Properties predicted by machine learning for known or invented materials (not simulated directly).

Ca$_{8}$Cr$_{3}$FeSb$_{4}$O$_{24}$ in #2 by ML-r2SCAN+U (remark: without LO-TO splitting) => highest optical phonon frequency at Γ 764 cm^-1